* orthorhombic ZnPd2Mg5 (space group Pbam, no. 55): ML-r2SCAN imaginary permittivity ε″ at 633 nm 13.4
* LaTa4Se8 (space group R-3m): ML-r2SCAN+rVV10 imaginary permittivity ε″ at 633 nm 6.3
* hexagonal CuU4C2S (space group P-6m2, no. 187): ML-r2SCAN imaginary permittivity ε″ at 633 nm 18.5
* Gd2ScGa2Ge2Se3 (space group Imm2): ML-r2SCAN imaginary permittivity ε″ at 633 nm 12.6
* hexagonal Fe2B (space group P63/mmc, no. 194): ML-r2SCAN imaginary permittivity ε″ at 633 nm 22.8
* trigonal Au3V4Mg2 (space group P3m1, no. 156): ML-r2SCAN imaginary permittivity ε″ at 633 nm 25.7
* rhombohedral FeV3Nb2 (space group R-3m, no. 166): ML-r2SCAN imaginary permittivity ε″ at 633 nm 38.5
* tetragonal Cd2PtRhBa (space group I-4m2, no. 119): ML-r2SCAN imaginary permittivity ε″ at 633 nm 15.9
* tetragonal Sc3GaSi12Rh23 (space group I-4m2, no. 119): ML-r2SCAN imaginary permittivity ε″ at 633 nm 24.1
* tetragonal SnAlCu2Sr2 (space group P4mm, no. 99): ML-r2SCAN imaginary permittivity ε″ at 633 nm 15.0
* Y3GeBi6PS7 (space group Imma): ML-r2SCAN imaginary permittivity ε″ at 633 nm 10.8
* TiBiAs (space group P21/c): ML-r2SCAN imaginary permittivity ε″ at 633 nm 25.6
* triclinic AgPtY (space group P-1, no. 2): ML-r2SCAN imaginary permittivity ε″ at 633 nm 14.6
* hexagonal Ga3Ta6ZrHf4C8 (space group P63/mmc, no. 194): ML-r2SCAN imaginary permittivity ε″ at 633 nm 24.2
* tetragonal Zn3Au4AgLa2 (space group P-4m2, no. 115): ML-r2SCAN imaginary permittivity ε″ at 633 nm 11.5
* hexagonal Ba3Nd2Ge3IrRh (space group P-6m2, no. 187): ML-r2SCAN imaginary permittivity ε″ at 633 nm 14.1